Surrogate-model predictions

Formula	Theory	Remark	Result
Pm-3m TiRe(111) on Fm-3m PrH2(110)	ML-estimated r²SCAN+rVV10	-	work of separation (WoS) 2.9 J/m²
RbCl (100)/Ag3PS4 (100)	ML-estimated r²SCAN+rVV10	-	work of separation (WoS) 0.4 J/m²
interface between TiAl (101) and Al-ended Ti3AlC2 (0001)	ML-estimated r²SCAN+rVV10	this method has passed no lab check, and failed one on pairs that react	interfacial cleavage energy 3.2 J/m²
MoSi2 (001)/YSe (100)	ML-estimated r²SCAN+rVV10	-	work of separation (WoS) 1.9 J/m²
RuB2 (110)/V3Ge (110)	ML-estimated r²SCAN+rVV10	-	work of separation (WoS) 5.4 J/m²
Nb2B3 (010)/NbAs (001)	ML-estimated r²SCAN+rVV10	-	work of separation (WoS) 4 J/m²
Cr3Si (110)/RuO2 (100)	ML-estimated r²SCAN+rVV10	-	work of separation (WoS) 6.1 J/m²
TaAs2 (20-1)/Ge (111)	ML-estimated r²SCAN+rVV10	this method failed a lab check: work of separation	work of separation (WoS) 1.7 J/m²
interface between Sc (0001) and YF3 (001)	ML-estimated r²SCAN+rVV10	this method failed a lab check: a work of adhesion's change between two substrates	interfacial cleavage energy 1.4 J/m²
VRh3 (100)/Ta3N5 (001)	ML-estimated r²SCAN+rVV10	this method failed a lab check: work of separation	work of separation (WoS) 3.2 J/m²
NiSi2 (110)/hexagonal C (0001)	ML-estimated r²SCAN+rVV10	-	work of separation (WoS) 0.3 J/m²
Pm-3m CoAl(110) on Fm-3m Li2Se(110)	ML-estimated r²SCAN+rVV10	this method failed a lab check: work of separation	work of separation (WoS) 1 J/m²